Rough figures, taken from calculations and perturbed at random.

Using approximate r2SCAN meta-GGA, we find that the Em along [0 0 1] for In migration by the interstitial mechanism in GeO2 (P42/mnm, rutile, charge +3) (remark: In r2SCAN a form with the displaced host atom further from the guest, or the host further rearranged, lies up to 0.5 eV below the lowest compact form) is 0.89 eV.
In the case of diffusion of interstitial nickel in polar orthorhombic HfO2 (Pca21, charge state 0), the Em along [0 0 1] from approximate r2SCAN meta-GGA is about 1.61 eV.
What does approximate r2SCAN meta-GGA give for the barrier to migration along the (0 0 1) plane of diffusion of interstitial tungsten in tetragonal SnO (P4/nmm, charge state +3, unpaired electrons: 1) (remark: r2SCAN's barrier changed by +0.41 eV from the smaller supercell to the larger, so it may not be converged in the cell's size)? about 2.40 eV.
For the energy barrier for three-dimensional migration for diffusion of interstitial boron in rock-salt TiN (Fm-3m), the approximate r2SCAN meta-GGA value is about 0.78 eV.
Based on approximate HSE06 hybrid DFT, the Em along [0 0 1] for C migration by the vacancy mechanism in SnO2 (P42/mnm, rutile, on O's site, paired with a vacancy of O, charge 0, unpaired electrons: 2) (remark: At the lowest form or the saddle a carrier is only weakly bound, and spreads over much of the supercell) is estimated at 2.63 eV.
If approximate r2SCAN meta-GGA is used for diffusion of interstitial zirconium in orthorhombic YF3 (Pnma, charge state +2, unpaired electrons: 2) (remark: If the spin changes on the way, to 0 unpaired electrons, the barrier in r2SCAN could be as low as 1.15 eV, or lower if opposite spins part; If the spin changes on the way, to 0 unpaired electrons, the barrier in HSE06 could be as low as 1.09 eV, or lower if opposite spins part), the resulting Em along [0 1 0] is 1.25 eV.
Next is diffusion of oxygen-site carbon via oxygen vacancies in θ-Al2O3 (C2/m, charge state 0) (remark: r2SCAN's barrier changed by +0.39 eV from the smaller supercell to the larger, so it may not be converged in the cell's size), where approximate r2SCAN meta-GGA puts the Em along [0 1 0] at about 3.52 eV.
The value we adopt for the approximate r2SCAN meta-GGA energy barrier for three-dimensional migration of diffusion of tin-site strontium via tin vacancies in rutile SnO2 (P42/mnm, charge state -6) (remark: The guest and the vacancy have formal charges of one sign, so they may repel, and be kept together only by the definition) is 2.6 eV.
The barrier to migration along the (0 0 1) plane for diffusion of interstitial tungsten in rutile SnO2 (P42/mnm, charge state +3, unpaired electrons: 1) (remark: r2SCAN's barrier changed by +0.36 eV from the smaller supercell to the larger, so it may not be converged in the cell's size; In r2SCAN, at the lowest form, a mostly filled level lies 0.40 eV above the host's conduction edge, so with that method's gap the defect may not hold this charge there), according to approximate HSE06 hybrid DFT, is about 1.93 eV.
The approximate HSE06 hybrid DFT prediction for the Em along [0 1 0] of diffusion of interstitial magnesium in ordered crystalline InGaZnO4 (P2/m, charge state +2) is 1.03 eV.
Estimated energy barrier for three-dimensional migration for diffusion of interstitial zinc in rhombohedral LaAlO3 (R-3c, charge state +2) (approximate HSE06 hybrid DFT): about 1.0 eV.
For reference, the approximate r2SCAN meta-GGA energy barrier for three-dimensional migration for K migration by the interstitial mechanism in TiO2 (I41/amd, anatase, charge +1) is about 0.4 eV.
Density functional theory with approximate HSE06 hybrid DFT puts the barrier to migration along the (0 0 1) plane for diffusion of interstitial nickel in hexagonal La2O3 (P-3m1, charge state +2, unpaired electrons: 2) (remark: The lowest form's or the saddle's largest moves, in the smaller cell and then in HSE06, add up to over 0.8 Å, so HSE06's value is less sure) at about 1.0 eV.
[approximate HSE06 hybrid DFT] The energy barrier for three-dimensional migration for diffusion of gallium-site titanium via gallium vacancies in zinc-blende GaSb (F-43m, charge state -2) is 1.70 eV.
In this work, the barrier to migration along the (0 0 1) plane for diffusion of oxygen-site chlorine via oxygen vacancies in wurtzite BeO (P63mc, charge state +3) (remark: The guest and the vacancy have formal charges of one sign, so they may repel, and be kept together only by the definition) at the approximate HSE06 hybrid DFT level is 2.89 eV.
